Learned estimates of DFT results for known or invented materials (not calculations)

MgGa (space group Pmmn, No. 59); ML-r2SCAN; cohesive energy: 2.4 eV/atom
VPd4PtP (space group P4/mmm, No. 123); ML-r2SCAN; cohesive energy: 4.8 eV/atom
Ba6HfAl5Ir2Pt5 (space group P-1); ML-r2SCAN; cohesive energy: 5.0 eV/atom
Be2In5RhS11 (space group Pbcn, No. 60); ML-r²SCAN+rVV10; cohesive energy: 4.0 eV/atom
Sr2YPd9 (space group R-3m, No. 166); ML-r2SCAN; cohesive energy: 4.3 eV/atom
GdOI (space group P4/nmm); ML-r²SCAN+rVV10; cohesive energy: 5.9 eV/atom
Na2O2H2SF4 (space group Cmc2_1, No. 36); ML-r2SCAN; cohesive energy: 3.8 eV/atom
NiGa15Si16O48 (space group P31m, No. 157); ML-r2SCAN; cohesive energy: 5.6 eV/atom
TiNi2Ru (space group P4/mmm); ML-r2SCAN; cohesive energy: 5.4 eV/atom
K2Ta2(As2O7)3 (space group P6_3/m, No. 176); ML-r2SCAN; cohesive energy: 4.9 eV/atom
RbPb4S8 (space group R-3m, No. 166); ML-r2SCAN; cohesive energy: 3.2 eV/atom
BaSrO3 (space group P-1); ML-r2SCAN; cohesive energy: 4.8 eV/atom
Zr2SiO6 (space group P21/c); ML-r2SCAN; cohesive energy: 7.1 eV/atom
Ti3Hf2Si3 (space group P6_3/mcm, No. 193); ML-r2SCAN; cohesive energy: 5.9 eV/atom
HfSc2Al5Hg2Pd4 (space group R3m, No. 160); ML-r2SCAN; cohesive energy: 4.2 eV/atom
TaW4Sb (space group I4/mmm, No. 139); ML-r2SCAN; cohesive energy: 7.0 eV/atom
BaEuAgSb2 (space group Cmc21); ML-r²SCAN+rVV10; cohesive energy: 3.7 eV/atom
Mo4H26C15Br5N3 (space group Pc, No. 7); ML-r²SCAN+rVV10; cohesive energy: 4.5 eV/atom
Cs2H3AsTeO8 (space group P-1, No. 2); ML-r2SCAN; cohesive energy: 3.9 eV/atom
HfW4C5 (space group P-6m2, No. 187); ML-r2SCAN; cohesive energy: 7.9 eV/atom
NaGaO2 (sodium gallate) (space group P6_3/mmc, No. 194); ML-r2SCAN; cohesive energy: 4.4 eV/atom
C20H22N8Al (space group P-1); ML-r²SCAN+rVV10; cohesive energy: 4.9 eV/atom
Fe6Cu5Ge5Ru4 (space group P-3); ML-r2SCAN; cohesive energy: 4.6 eV/atom
Ga9FeSb7Rh14 (space group I4/m, No. 87); ML-r2SCAN; cohesive energy: 4.5 eV/atom
Ni2GeTe3 (space group P-3m1, No. 164); ML-r²SCAN+rVV10; cohesive energy: 3.7 eV/atom
La2PtGa (space group F-43m, No. 216); ML-r2SCAN; cohesive energy: 4.9 eV/atom
Zr4C2SeS (space group P-6m2, No. 187); ML-r2SCAN; cohesive energy: 6.9 eV/atom
Ca2Co10Si2GePd3 (space group P63/mmc); ML-r2SCAN; cohesive energy: 4.5 eV/atom
TiNBr (titanium nitride bromide) (space group Pmmn, No. 59); ML-r²SCAN+rVV10; cohesive energy: 5.4 eV/atom
KLaSi (space group Cmcm, No. 63); ML-r2SCAN; cohesive energy: 3.5 eV/atom
SbPtAu5 (space group Cmcm, No. 63); ML-r²SCAN+rVV10; cohesive energy: 3.9 eV/atom
SrGe2Ga3 (space group Cmcm, No. 63); ML-r2SCAN; cohesive energy: 3.3 eV/atom